Surrogate-model predictions for possibly hypothetical materials.

[ML-r2SCAN meta-GGA] Rb2CuVO4 [C2/c], (101) surface, from the bulk band edges: VBM depth below vacuum = 3.84 eV
[ML-HSE06 hybrid DFT] As2 O9 Sn4 [P21/c]: optical permittivity ε_opt = 3.97